Values estimated by a neural network for known or invented materials:

We ran ML-HSE06+D3 on SnAl4Sb2Se in #121 and found that its estimated band gap with SOC is 1.3 eV.

When U2H2BrCl3 in #156 is calculated with ML-r2SCAN+rVV10, the estimated band gap with SOC is 0.7 eV.

When K4SrZr3OF16 in R-3m is calculated with ML-HSE, the estimated band gap with SOC is 7.4 eV.

When IrMgLiKF8 in #4 is calculated with ML-r²SCAN, the estimated band gap with SOC is 0.4 eV.